These calculated values have been blurred a little, so none is exact

Crystal  Case  Theory  Remark  (0/−2) charge transition level above the VBM [eV]
baddeleyite-type HfO₂  Ca_Hf-Ti_Hf  approximate hybrid DFT (HSE06)  the host may rearrange around Ca_Hf–Ti_Hf(0)  1.16